As10 Mg1 Si7 [P1] was studied in ML-r2SCAN meta-GGA, where its static dielectric constant equals 12.7.
Within ML-r2SCAN+rVV10, La2 O7 Sr1 W1 [P2_1/c] is found to have a modulus of rigidity of 59 GPa.
Within ML-r2SCAN+rVV10, amorphous Al56Si36B8 oxynitride with 57% N (remark: a learned potential made the glass) is found to have a modulus of elasticity in tension of 189 GPa.
As2 F24 La3 Sb1 [P1] was studied in ML-r2SCAN and r2SCAN+rVV10, where its static dielectric constant equals 6.15.
Within ML-r2SCAN meta-GGA, Ca on Sn's site in SnO2 [P42/mnm] (remark: further charges may be stable) is found to have an acceptor ionization energy (-/0) of 0.66 eV.
Hg2 In1 Sb3 Si6 [P-1] was studied in ML-r2SCAN+rVV10, where its bulk modulus equals 53 GPa.
Ac1 Cu2 Fe1 [R-3m] was studied in ML-DFT (PBEsol), where its bulk modulus equals 82 GPa.
Within ML-r2SCAN+rVV10 with HSE06 band edges, tetragonal LaOF (001) on tetragonal BaTiO3 (100) is found to have a valence band step from BaTiO3 to LaOF of 0.49 eV.
Within ML-HSE06+SOC, the interface of Al0.8125In0.1875As with In0.1875Ga0.8125As0.6875P0.3125 on a (001) GaAs0.375P0.625 substrate (remark: this method failed a lab check) is found to have a conduction band step from In0.1875Al0.8125As to In0.1875Ga0.8125As0.6875P0.3125 of 0.19 eV.
Zr_Sc in Al3 N4 Sc1 [Cm] was studied in ML-r2SCAN with HSE06 band edges (remark: further charges may be stable), where its (0/+) level relative to the valence band maximum equals 4.31 eV.
Within ML-r2SCAN, quasi-harmonic to first order, Al1 Eu1 Fe1 Si2 [I-4m2] is found to have a r2SCAN-calculated average linear thermal expansivity at T = 300 K of 11.3 ppm/K.
Within ML-r2SCAN meta-GGA, a neutral C vacancy in V2BC [P63/mmc] (C-rich) is found to have an E_f of 1.31 eV.
Nb2 O9 Sr4 [P6_3/m] was studied in ML-r2SCAN meta-GGA, where its formation energy from the elements equals -3.18 eV atom⁻¹.
amorphous Ge38In17Te45 was studied in ML-r2SCAN+rVV10 (remark: a learned potential made the glass), where its mass density (ρ) equals 5.69 g cm⁻³.
Within ML-r2SCAN with hybrid band edges, amorphous Sm0.6Ti0.4O1.7 on monolayer MoS2 (remark: a learned potential made the glass; this method failed a lab check; 4f levels left out) is found to have an electron tunneling barrier of 2.66 eV.
Within ML-r2SCAN meta-GGA, the (100) surface of SiNi2GeW2O12 [P-1] is found to have a VBM depth below vacuum of 7.41 eV.
F12 La2 S3 Y4 [R3m] was studied in ML-DD-r2SCANH with spin-orbit coupling, where its predicted E_gap equals 4.97 eV.
Within ML-r2SCAN+rVV10 with HSE06 band edges, the SrF2 (111)–Ru (0001) interface is found to have an electron injection barrier of 3.51 eV.
ScMgAu4Al2 [R-3m] was studied in ML-r2SCAN meta-GGA, where its modulus of rigidity equals 28.7 GPa.
Tb4Y4Sc4In3Pt3C6 [C2/c] was studied in ML-r2SCAN meta-GGA, where its formation energy from the elements equals -0.78 eV atom⁻¹.
tetragonal LuVO4 (100) on cubic GaP (111)B was studied in ML-r2SCAN+rVV10 with HSE06 band edges, where its valence band step from GaP to LuVO4 equals -3.67 eV.
Within ML-rev-vdW-DF2, Ba4 Mo1 Nb1 [R3m] is found to have a predicted E_gap of 0.00 eV.
Cl1 F1 O3 [R3m] was studied in ML-HSE06 hybrid DFT, where its predicted E_gap equals 7.11 eV.
Within ML-r2SCAN meta-GGA, the ScPd2Ga/Si (001) interface is found to have an interfacial energy γ of 0.47 J/m2.